ML estimates (not calculations):

Crystal	Space group	System	Functional	Result
trigonal MgCl2(0001)/orthorhombic Ba2ZnAs2(010) interface, coincidence cell 3	-	-	ML-r2SCAN+rVV10 with HSE06 band edges	valence band discontinuity ΔEv (positive if higher in MgCl2) -6.03 eV
CuHf3	C2	(001) face	ML-DFT (r2SCAN)	surface energy per unit area 1.96 J/m²